At the ML-r²SCAN+rVV10 level, amorphous Hf$_{0.79}$Al$_{0.21}$O$_{1.26}$N$_{0.42}$ (remark: a learned potential made the glass) shows an energy of formation ΔE$_f$ of -3.10 eV per atom.

According to ML-r²SCAN+rVV10, amorphous Zr70Mo30 oxide (remark: a learned potential made the glass) has an energy of formation ΔE$_f$ of -3.18 eV per atom.